Output of a DFT surrogate for possibly hypothetical materials

Calculations on the interchange of one Pt atom and one Si atom in Pt3Si2 [P6_3mc, hexagonal] (charge: 0) with ML-r2SCAN yield a close anti-site pair energy of 2.26 eV.

Calculations on the interchange of one In atom and one V atom in indium vanadate [I4_1/a, tetragonal] (charge: 0) with ML-r2SCAN yield a close anti-site pair energy of 3.15 eV.

Calculations on Hf and La on each other's sites in La7Hf [Fm-3m] (charge: 0) with ML-r2SCAN yield a close anti-site pair energy of 0.22 eV.

With ML-r2SCAN, we obtain for the interchange of one O atom and one Hf atom in Hf5O2 [C2/c, monoclinic] (charge: 0) a close anti-site pair energy of 6.73 eV.

Calculations on the interchange of one Mn atom and one Si atom in Ca2MnSi3Rh6 [Fm-3m, cubic] (charge: 0) with ML-r2SCAN yield a close anti-site pair energy of 1.16 eV.

With ML-r2SCAN, we obtain for the interchange of one Ni atom and one Sb atom in NiHoSb2 [P4/nmm, tetragonal] (charge: 0) a close anti-site pair energy of 2.65 eV.

With ML-r2SCAN, we obtain for the interchange of one Bi atom and one Li atom in BiLiF4 [I4_1/a, tetragonal] (charge: 0) a close anti-site pair energy of 1.90 eV.

Calculations on the interchange of one Ca atom and one Pd atom in Rh2Pd6BiLa3Ca2 [P-6m2, hexagonal] (charge: 0) with ML-r2SCAN yield a close anti-site pair energy of 1.50 eV.

With ML-r2SCAN+rVV10, we obtain for the interchange of one Ga atom and one B atom in BGaSb2 [I-42d, tetragonal] (charge: 0) a close anti-site pair energy of 0.43 eV.

With ML-r2SCAN, we obtain for Ta and Ir on each other's sites in TaIr2Cu [I4/mmm] (charge: 0) a close anti-site pair energy of 1.79 eV.

Calculations on the interchange of one Mg atom and one Co atom in CoMgO2 [R-3m, rhombohedral] (charge: 0) with ML-r2SCAN yield a close anti-site pair energy of 0.29 eV.

Calculations on Pt and In on each other's sites in Pt2In3 [P3m1] (charge: 0) with ML-r2SCAN yield a close anti-site pair energy of 1.96 eV.